Neural-network predictions for possibly hypothetical materials.

Calculations on BaPaAg6Te2O12 (#4) with ML-r2SCAN meta-GGA yield an atomization energy per atom of 4.2 eV atom⁻¹. Calculations on Ra2MoO2N2 (#12) with ML-r2SCAN meta-GGA yield an elastic modulus (E) of 63 GPa. Calculations on C12H12F4O8Hf (#2) with ML-r2SCAN+rVV10 yield a C33 of 31 GPa. With ML-r2SCAN meta-GGA, we obtain for Ca4PdAg3 (#123) a total density of states (TDOS) at EF of 0.6 per eV per atom. Calculations on the (102) surface of AgFeF4 (I4/mcm) with ML-r2SCAN meta-GGA yield a predicted surface gap of 1.4 eV. Calculations on FeNi4Pt (#99) with ML-r2SCAN meta-GGA yield an ε1 at 633 nm of -13. With ML-r2SCAN+rVV10, we obtain for WMo3Se2O6 (#187) (for T = 300 K) a κL along c of 3.0 W/m·K. Calculations on Mg2Al4CoPd (#139) with ML-r2SCAN meta-GGA yield a lowest-energy plasmon of 16 eV.